# Properties predicted by machine learning for materials that may not exist (not simulated directly)

When NiSeS [P3m1] is calculated with ML-r²SCAN+rVV10, the E_form is -0.33 eV per atom.
We ran ML-r²SCAN+rVV10 with HSE06 band edges on the Fe(100) (Im-3m)/CaHCl(001) (P4/nmm) interface (remark: this method failed a lab check) and found that its Schottky barrier height for electrons is 1.19 eV.
We ran ML-r²SCAN+rVV10 with HSE06 band edges on P-3m1 La2O3(01-11) on C2/c LiTa3O8(010) and found that its valence-band offset (film minus the substrate) is 1.10 eV.
We ran ML-r²SCAN on tetragonal AuCuHf2 [P4/mmm, #123] and found that its elastic shear modulus is 44.4 GPa.